Neural-network predictions for known or invented materials (not first-principles results):

When the Al0.1875Ga0.8125N/Mg0.3125Zn0.6875O interface, coherently strained to (10−10)-oriented Al0.625Ga0.375N is calculated with ML-HSE06+SOC (remark: this method failed a lab check), the hole barrier from Al0.1875Ga0.8125N into Mg0.3125Zn0.6875O is 0.1 eV.